Surrogate-model predictions

{"compound": "Fm-3m LaMg3(110) on Cmcm TiSi2(021)", "method": "ML-predicted r2SCAN+rVV10", "interface separation energy [J/m²]": 2.4}
{"compound": "P4/mmm CoPt(101) on P-3m1 Mg3Sb2(10-11)", "method": "ML-predicted r2SCAN+rVV10", "remark": "this method failed a lab check: work of separation", "interface separation energy [J/m²]": 1.8}
{"compound": "trigonal BaMg2Bi2(0001) with a tetragonal Sn(110) overlayer", "method": "ML-predicted r2SCAN+rVV10", "remark": "this method failed a lab check: work of separation", "interface separation energy [J/m²]": 0.8}
{"compound": "C-type Tm2O3(110) with a B2 NdHg(110) overlayer", "method": "ML-predicted r2SCAN+rVV10", "remark": "this method failed a lab check: work of separation", "interface separation energy [J/m²]": 2.3}